LiMn(CO3)2 (space group P-1), (12-1) surface by ML-r2SCAN+U+rVV10 → surface energy 0.52 J/m2